ML estimates for materials that may not exist (not calculations)

Bi2B2Sb9Se4 (P-4m2) by ML-r²SCAN+rVV10 -> reflectivity at 450 nm 55.9 %
BiP2O5 (P2_1/c) by ML-r²SCAN+U -> predicted Eg^dir 3.25 eV
intermetallic CaCuIn6 (P4/mmm) by ML-r2SCAN -> ΘD 177 K
gadolinium yttrium oxide (Gd3YO6) (Cmc2_1) by ML-r2SCAN -> linear birefringence 0.041
AlNbCoCu (F-43m) by ML-r2SCAN -> magnetic moment 0.000 Bohr magnetons per atom
CaMg2Ir4Rh2Se12 (P-1), at 300 K by ML-r²SCAN+rVV10 -> lattice thermal conductivity (kL) 3.41 W/(m·K)
Ag16ZrGe7O24 (P1) by ML-HSE06 -> volume 14.9 A^3/atom
4H-BaSrMn2O6 by ML-r²SCAN+U -> bulk modulus B 141 GPa